# Learned estimates of DFT results for materials that may not exist

titanium zirconium oxide TiZrO₄ in P-1, zirconium self-interstitial (Zrᵢ), growth conditions giving the lowest defect formation energy by ML-r2SCAN with HSE06 band edges (remark: further charges may be stable) → E_form (E_F at midgap) -0.32 eV